Estimates from a network trained on simulations for materials that may not exist:

When monoclinic Li2VOCl4 (space group No. 9) is calculated with ML-r2SCAN+U, the splitting between the lowest CB and the next like-spin CB is 0.01 eV. When rhombohedral La6V8Fe3Ni3O27 (space group No. 148) is calculated with ML-r2SCAN+U, the splitting between the lowest CB and the next like-spin CB is 0.02 eV.